| Compound | Symmetry | Method | Elastic constant (C44) [GPa] |
|---|---|---|---|
| Th₆FeSi | Pm3̄ | ML-r2SCAN meta-GGA | 28.7 |
| Er₂Ti₂V₅FeO₁₈ | R3c | ML-r2SCAN+U | 75.9 |
| MnLa₂Se₄ | I4̄2d | ML-r2SCAN+rVV10 | 27.9 |
| SrMg₉Al₃ | C2/m | ML-r2SCAN meta-GGA | 30.1 |